Properties predicted by machine learning for real and hypothetical materials

At the ML-r²SCAN+rVV10 level, CdGaSbSe [R3m, No. 160] shows a phonon free energy F<sub>ph</sub>(298 K) of -45 meV atom⁻¹.